Properties predicted by machine learning for possibly hypothetical materials (not calculations).

compound & space group & method & result \\
\hline
Sb6H13N3O9S2 & P-1 & ML-r²SCAN+SOC & VB spin-splitting coefficient α 0.0000 eV Å \\
triclinic Ba$_3$Mn$_{12}$O$_{32}$Pd & P-1 & ML-HSE06 hybrid DFT & maximum local magnetic moment 2.63 μ_B \\
monoclinic Hf$_4$N$_3$ & C2/m & ML-r2SCAN meta-GGA & worst-axis ρ$_{0λ}$ 19.9 ×10⁻¹⁶ Ω m² \\
Ta6NbFe5 & Immm & ML-r2SCAN meta-GGA & reflectance at the dip 54.1 % \\
tetragonal Co$_3$In$_4$Ni & I4/mmm & ML-r2SCAN meta-GGA & imaginary part of the interband dielectric function at 3 eV 10.5 \\
monoclinic Ge$_2$Na$_2$Th & P2$_1$/m & ML-r2SCAN meta-GGA & mass per unit volume 5.52 g cm⁻³ \\
BaLi2Sn2 & P4/nmm & ML-r2SCAN meta-GGA & negative ratio of transverse to axial strain 0.220 \\
hexagonal Mg$_3$Sc$_2$Tl$_3$ & P6$_3$/mcm & ML-r2SCAN meta-GGA & bare Drude plasma energy 3.27 eV \\
monoclinic Co$_{12}$Mn$_9$Ta$_4$V$_2$ & P2$_1$/c & ML-r2SCAN meta-GGA & ε$_2$ at 633 nm 27.9 \\
monoclinic Ca$_2$F$_8$Sn & C2/m & ML-r²SCAN+SOC & conduction-band spin-splitting constant α 0.0000 eV Å \\
rhombohedral Ba$_6$PRh & R-3 & ML-r2SCAN meta-GGA & vibrational free energy at 600 K -283 meV/atom \\
tetragonal CoFeGa$_2$Rh$_2$Ti$_2$ & I4mm & ML-r2SCAN meta-GGA & v$_t$ 3.33 km/s \\